Estimates, from a fitted model

Sample: FeH2C2NClF3 (P-1). Known ML-estimated volume per atom: 13.4 Å³.

The tabulated ML-estimated volume per atom of monoclinic SrH2P2O7 (space group P2_1/c, monoclinic) is 12.4 Å^3.

The ML-estimated volume per atom of Si2Al4S3O7 is usually quoted as 14.3 Å³ per atom.

Subject: Rb5Ge4F21 ML-estimated average atomic volume
Hi, the value is 17.93 Å^3.

% SHgIn3 (space group I4mm): ML-estimated volume per atom = 26.7 Å³/atom

Students should remember that Na2INO3 has an ML-estimated volume per atom V₀ of 17.7 Å³.

Lab notebook, p. 12: BaFeN, ML-estimated average atomic volume = 21.1 Å³ per atom

In K2Be3FeSiTe7, ML-estimated volume per atom is 28.1 Å³.